Surrogate-model predictions

1. 4H-SiC [#186], (B$_{\mathrm{C}}$ + F$_{\mathrm{i}}$) complex: estimated hybrid DFT (HSE06) binding energy E$_b$ for E$_F$ at the VBM (positive means attraction) 2.4 eV